Estimates, from a fitted model

Table. ML-estimated heat of formation [eV per atom].
KNa2Te2 = -1.01
ZnSmTeAs = -1.10
In2Ce = -0.57
AsO = -1.04
K4Sn3BF13 = -2.78
Tl2S3 = -0.24
Eu2Mn = -0.05
GaS2NCl4 (Pnma, No. 62) = -0.56
FI = -0.87
ErAsO4 = -2.72
ZnAlCsF6 = -3.36
Bi2La4O9 (Pbcn, No. 60) = -2.88
Pd2Gd = -0.86
Rb2LiCeCl6 = -2.45
K6Sb5Se3IO16 = -1.64
Ni0.382Mn0.2Fe2.408O4 = -1.69
YbOs2 = -0.23
RuV2 = -0.31
SnEuBa = -0.81
PrP2 = -1.21
AgSn2Pd = -0.31
Ti6Si5 = -0.82
CuNaN (F-43m, No. 216) = -0.02
SmCeO3 = -3.81
Zr3NbN = -0.90
Sc0.85B0.15N0.87O0.1 = -2.07
NiLiN = -0.27
Eu2Ni = -0.18
Pt13Nd15Yb3 = -1.03
OsBi2 (Pnnm, No. 58) = 0.20
TiH4 (Pnma, No. 62) = -0.17
HoAg8AsPb2O12 = -0.95